Estimated by a model fitted to DFT

{"compound": "L12 Ni3Si(110) covered by cubic LaS(100)", "method": "estimated r2SCAN+rVV10", "work of separation [J/m^2]": 2.6}
{"compound": "P-6m2 NbN(10-11) on I-42d CuGaS2(101)", "method": "estimated r2SCAN+rVV10", "remark": "this method failed a lab check: work of separation", "work of separation [J/m^2]": 2.3}
{"compound": "Be(0001) on V-ended VB2(0001) (aluminium diboride structure)", "method": "estimated r2SCAN+rVV10", "remark": "this method has passed no lab check, and failed one on pairs that react", "work of separation [J/m^2]": 4.8}
{"compound": "hexagonal Ta5N6(0001) covered by trigonal Ti6O(0001)", "method": "estimated r2SCAN+rVV10", "work of separation [J/m^2]": 3.1}